Surrogate-model predictions for real and hypothetical materials:

| formula | symmetry | functional | remark | result |
|---|---|---|---|---|
| cubic magnesium oxide (100)/cubic yttrium platinum antimonide (110) stack | - | ML-r2SCAN+rVV10 | this method failed a lab check | work of separation 0.72 J/m² |
| NaSmS2 | R-3m | ML-r2SCAN | - | electronic permittivity by r2SCAN 4.92 |
| Ga2Mg3N4 | C2/m, no. 12 | ML-HSE06 | - | electronic permittivity 5.05 |
| O6SnTl2Zn | Ibca, no. 73 | ML-r2SCAN | - | formation energy -1.23 eV/atom |